Machine-learning estimates, not calculations

Crystal  Functional  Remark  W_sep [J m⁻²]
Ti2GaN(0001) [P63/mmc]/Ni3Sn4(20-1) [C2/m] stack  surrogate r2SCAN+rVV10  -  3.7
Na3Sb(0001) [P63/mmc]/ScAuSn(100) [F-43m] stack  surrogate r2SCAN+rVV10  -  1
Al(111) [Fm-3m]/RbLaO2(0001) [R-3m] stack  surrogate r2SCAN+rVV10  this method failed a lab check: work of separation  0.32
Im-3m Na(110) on P-31c Ti6O(10-10)  surrogate r2SCAN+rVV10  -  1.06
I4/mmm CaO2(001) on P-3m1 SrMg2N2(0001)  surrogate r2SCAN+rVV10  -  1.9
Sr3Ti2O7(001) [I4/mmm]/Sm2O2S(01-11) [P-3m1] stack  surrogate r2SCAN+rVV10  -  0.97
Rh2P(110) [Fm-3m]/Hf3AlN(010) [Cmcm] stack  surrogate r2SCAN+rVV10  -  4.32
Ti5Se4(110) [I4/m]/RbPrSe2(10-11) [R-3m] stack  surrogate r2SCAN+rVV10  this method failed a lab check: work of separation  0.43
Ni(111) on ZrSi(210) (FeB structure)  surrogate r2SCAN+rVV10  this method has passed no lab check, and failed one on pairs that react  3.85
Ti2C(100) [Fd-3m]/TiAlN2(001) [P4/mmm] [rock salt (100)] stack  surrogate r2SCAN+rVV10  -  4.94
IrGe(011) [Pnma]/Er(10-10) [P63/mmc] stack  surrogate r2SCAN+rVV10  -  4.23
FeNi3(111) [Pm-3m]/Y5Ge3(0001) [P63/mcm] stack  surrogate r2SCAN+rVV10  -  2.89
LaSn3(100) [Pm-3m]/CaIr2P2(10-10) [P3221] stack  surrogate r2SCAN+rVV10  this method failed a lab check: work of separation  1.91
CuCl(111)A [F-43m]/BaSe3(100) [P-421m] stack  surrogate r2SCAN+rVV10  -  0.96
KCl(110) [Fm-3m]/Th2N2Te(103) [I4/mmm] stack  surrogate r2SCAN+rVV10  -  0.42
F-43m TmNiSb(100) on Fm-3m KCl(100)  surrogate r2SCAN+rVV10  -  0.73
Pd(111) [Fm-3m]/HoTl(111) [Pm-3m] stack  surrogate r2SCAN+rVV10  -  3.67
HfTe2(0001) [P-3m1]/Li(110) [Im-3m] stack  surrogate r2SCAN+rVV10  -  1.17
Al(111) [Fm-3m]/ZnAs2(100) [P21/c] stack  surrogate r2SCAN+rVV10  this method failed a lab check: work of separation  0.86
P63/mmc Zr(10-10) on Im-3m Ta(110)  surrogate r2SCAN+rVV10  -  4.23
P21/m MoTe2(001) on I4/m Nb5Se4(100)  surrogate r2SCAN+rVV10  -  0.2
WC(11-20) [P-6m2]/TaSb2(001) [C2/m] stack  surrogate r2SCAN+rVV10  -  4.79
Cu3Au(100) [Pm-3m]/Cs2SnCl6(100) [Fm-3m] stack  surrogate r2SCAN+rVV10  this method failed a lab check: work of separation  0.29
Cr5B3(001) [I4/mcm]/Co2AlSi2(01-11) [P-3m1] stack  surrogate r2SCAN+rVV10  -  5.06
CdSiAs2(110) [I-42d]/CdF2(111) [Fm-3m] stack  surrogate r2SCAN+rVV10  -  0.58
VB(010) [Cmcm]/Ti3SiC2(0001) [P63/mmc] stack  surrogate r2SCAN+rVV10  -  5.28
HfRu(100) [Pm-3m]/HoMg(110) [Pm-3m] stack  surrogate r2SCAN+rVV10  -  3.95
P-3m1 HfTe2(0001) on I4/m Ti4O5(101)  surrogate r2SCAN+rVV10  -  1.53
P-31m Ta2N(11-2-1) on Fm-3m PaAs(100)  surrogate r2SCAN+rVV10  -  2.73
Zr5Al3C(0001) [P63/mcm]/PdGe(101) [Pnma] stack  surrogate r2SCAN+rVV10  -  3.15
P63/mmc Zn(0001) on P6/mmm TiB2(10-12)  surrogate r2SCAN+rVV10  -  2.64
SrMg(110) [Pm-3m]/FeAl3Si2(001) [Pbcn] stack  surrogate r2SCAN+rVV10  -  2.13